Output of a DFT surrogate for possibly hypothetical materials (not calculations)

crystal; space group; theory; ρ0 × λ [×10⁻¹⁶ Ω m²]
Nb6ON2; P-31m; ML-DFT (r2SCAN); 16.0
ScAu4Al6; P-6m2; ML-DFT (r2SCAN); 17.4
Sc2In6Sn; C2/m; ML-DFT (r2SCAN); 16.0
SmTmCu6Pd12Au6; Fm-3m; ML-DFT (r2SCAN); 17.4
Ta4Si2C3; P-3m1; ML-DFT (r2SCAN); 14.8
CaGa2Sb2; P63/mmc; ML-r2SCAN+rVV10; 306
Ca3PtIn3Al2; P-62m; ML-DFT (r2SCAN); 20.3
Sr8La3YAl4; P4mm; ML-DFT (r2SCAN); 59.3
MnPd8Au2; C2/m; ML-DFT (r2SCAN); 12.2
TbReB4; Pbam; ML-DFT (r2SCAN); 28.4
HfOsB4; Pbam; ML-DFT (r2SCAN); 17.8
TiVMoB6; I4mm; ML-DFT (r2SCAN); 10.4
NbRhCo4; Cmmm; ML-DFT (r2SCAN); 13.1
CeSn4; Imma; ML-DFT (r2SCAN); 19.9
Ba2NbS4; I4/mmm; ML-DFT (r2SCAN); 41.3
TiVPt6; Pmn21; ML-DFT (r2SCAN); 20.3
TlIn8Pb2; C2/m; ML-DFT (r2SCAN); 14.2
Y3ZrZn2; P4/mmm; ML-DFT (r2SCAN); 18.5
Ag5Ga; Cmmm; ML-DFT (r2SCAN); 10.0
Hf4RhZn3; P4/mmm; ML-DFT (r2SCAN); 21.8
Zr6Sc4Nb6Ga3Ag; P-4m2; ML-DFT (r2SCAN); 17.3
Y8Sc4Al3Ga6S3; P-6m2; ML-DFT (r2SCAN); 41.2
Nb2FeB2; P4/mbm; ML-DFT (r2SCAN); 19.1
Y3Ge3Co2; P-62m; ML-DFT (r2SCAN); 30.0